Machine-learning estimates, not calculations

When I4/mmm SrGa4(103) on P6/mmm BaAg5(10-10) is calculated with ML-estimated r2SCAN+rVV10, the work of separation is 1.5 J/m².
When a Sm2O2Te(103) [I4/mmm]/CuGaO2(01-12) [R-3m] stack is calculated with ML-estimated r2SCAN+rVV10, the work of separation is 1 J/m².
We ran ML-estimated r2SCAN+rVV10 on a Cr3C2(100) [Pnma]/LaCuO3(01-12) [R-3c] stack and found that its work of separation is 6.1 J/m².
We ran ML-estimated r2SCAN+rVV10 on Pbcn Mo2C(010) on I41/amd TbVO4(110) (remark: this method failed a lab check: work of separation) and found that its work of separation is 1.9 J/m².
We ran ML-estimated r2SCAN+rVV10 on a TiAl3(112) [I4/mmm]/Pd2B(101) [Pnnm] stack and found that its work of separation is 3.6 J/m².
When a PrCd(110) [Pm-3m]/TiIr3(110) [Pm-3m] stack is calculated with ML-estimated r2SCAN+rVV10, the work of separation is 4.4 J/m².
When P6/mmm ThIr5(0001) on P4/mmm CuAu(001) is calculated with ML-estimated r2SCAN+rVV10, the work of separation is 4.3 J/m².
When a NdZn(100) [Pm-3m]/HfO2(101) [P42/nmc] stack is calculated with ML-estimated r2SCAN+rVV10 (remark: this method failed a lab check: work of separation), the work of separation is 1.5 J/m².
We ran ML-estimated r2SCAN+rVV10 on I41md NbAs(103) on Im-3m Na(100) and found that its work of separation is 1.1 J/m².
When a ScSb(100) [Fm-3m]/CaNb2O4(100) [Pbcm] stack is calculated with ML-estimated r2SCAN+rVV10 (remark: this method failed a lab check: work of separation), the work of separation is 1.2 J/m².
When a Pb(100) [Fm-3m]/Zr5Te4(100) [I4/m] stack is calculated with ML-estimated r2SCAN+rVV10, the work of separation is 0.8 J/m².
When a SrNbO3(010) [Pnma]/Ti3InN(100) [Pm-3m] stack is calculated with ML-estimated r2SCAN+rVV10, the work of separation is 4.2 J/m².
We ran ML-estimated r2SCAN+rVV10 on a HoTl(100) [Pm-3m]/HfGe2(010) [Cmcm] stack and found that its work of separation is 3.3 J/m².
When an Au(100) [Fm-3m]/Pt3Te4(0001) [R-3m] stack is calculated with ML-estimated r2SCAN+rVV10, the work of separation is 1.2 J/m².
We ran ML-estimated r2SCAN+rVV10 on a CaF2(111) [Fm-3m]/Sc2Si2O7(010) [C2/m] stack and found that its work of separation is 1.1 J/m².
When a Hf5Ge3(10-10) [P63/mcm]/Ca3WO6(010) [P21/c] stack is calculated with ML-estimated r2SCAN+rVV10 (remark: this method failed a lab check: work of separation), the work of separation is 2.6 J/m².
We ran ML-estimated r2SCAN+rVV10 on an AuZn(111) [Pm-3m]/Sb(0001) [R-3m] stack and found that its work of separation is 1.1 J/m².
When a HfO2(001) [P42/nmc]/BaCu2O2(001) [I41/amd] stack is calculated with ML-estimated r2SCAN+rVV10, the work of separation is 1 J/m².
When Fm-3m Au(110) on P63/mmc CaIn2P2(0001) is calculated with ML-estimated r2SCAN+rVV10 (remark: this method failed a lab check: work of separation), the work of separation is 2.3 J/m².
When a Cu3Au(110) [Pm-3m]/ErMg(110) [Pm-3m] stack is calculated with ML-estimated r2SCAN+rVV10, the work of separation is 3.3 J/m².
We ran ML-estimated r2SCAN+rVV10 on a CrO2(110) [P42/mnm]/V(100) [Im-3m] stack and found that its work of separation is 5.2 J/m².
When a SnO2(100) [P42/mnm]/OsSb2(101) [Pnnm] stack is calculated with ML-estimated r2SCAN+rVV10, the work of separation is 1.3 J/m².
When Fddd TiSi2(111) on Pnma NdRhO3(001) is calculated with ML-estimated r2SCAN+rVV10 (remark: this method failed a lab check: work of separation), the work of separation is 2.9 J/m².
When the interface between Ce(001) and TiC(110) (rock salt type) is calculated with ML-estimated r2SCAN+rVV10 (remark: this method has passed no lab check, and failed one on pairs that react), the work of separation is 4.2 J/m².